Machine-learning estimates, not calculations

When yttrium at the zirconium position paired with potassium at the zirconium position in monoclinic ZrO₂ [No. 14] is calculated with ML-predicted HSE06, the binding energy of the complex (K_Zr⁺ + Y_Zr⁰ ⇌ (K_Zr-Y_Zr)⁺, energy released on pairing) is 0.51 eV.

We ran ML-estimated HSE06 on titanium at the indium position paired with carbon at the indium position in c-In₂O₃ and found that its binding energy of the complex (C_In²⁺ + Ti_In⁺ ⇌ (C_In-Ti_In)³⁺, energy released on pairing) is 0.04 eV.

When Sc on Hf's site next to Si on Hf's site in HfO2 [Pca21] is calculated with ML-predicted HSE06, the binding energy of the complex (Sc_Hf⁻ + Si_Hf⁰ ⇌ (Sc_Hf-Si_Hf)⁻, energy released on pairing) is 0.19 eV.

We ran estimated HSE06 on interstitial vanadium diffusion in 3C-SiC [No. 216] (q=+3) and found that its migration barrier is 3.21 eV.

We ran surrogate HSE06 on interstitial cobalt paired with sulfur on a lattice site in Si and found that its binding energy of the complex (S_Si⁰ + Coᵢ⁺ ⇌ (S_Si-Coᵢ)⁺, energy released on pairing) is 0.9 eV.

We ran ML-estimated HSE06 on C on N's site next to K on Ga's site in wurtzite GaN [P63mc] and found that its binding energy of the complex (C_N⁰ + K_Ga⁺ ⇌ (C_N-K_Ga)⁺, energy released on pairing) is 2.35 eV.

When interstitial fluorine paired with copper at the gallium position in beta-Ga₂O₃ [No. 12] is calculated with ML-predicted HSE06, the binding energy of the complex (Cu_Ga⁻ + Fᵢ⁻ ⇌ (Cu_Ga-Fᵢ)²⁻, energy released on pairing) is 0.04 eV.

We ran ML-HSE06 on chlorine on a lattice site paired with gold on a lattice site in cubic diamond (C) and found that its binding energy of the complex (neutral defects, energy released on pairing) is 6.82 eV.

When interstitial potassium paired with oxygen at the nitrogen position in hexagonal BN is calculated with ML-predicted HSE06 (remark: shallow levels aren't counted), the acceptor ionization energy (0/-) is 5.51 eV.

We ran surrogate HSE06 on interstitial hafnium diffusion in Ge (q=+4) and found that its migration barrier is 1.5 eV.

We ran ML-estimated HSE06 on nitrogen at the oxygen position paired with beryllium at the aluminum position in corundum (Al₂O₃) and found that its binding energy of the complex (neutral defects, energy released on pairing) is 1.26 eV.

We ran ML-predicted HSE06 on zinc at the silicon position paired with silver at the hafnium position in hafnon (HfSiO₄) and found that its binding energy of the complex (neutral defects, energy released on pairing) is 0.9 eV.